{"formula": "C12F19Br3O3Si2", "sg": "P-1", "xc": "ML-HSE06", "predicted band gap [eV]": 4.32}
{"formula": "Sr3Ta6Si4O26", "sg": "P-62m", "xc": "ML-HSE06", "predicted band gap [eV]": 4.72}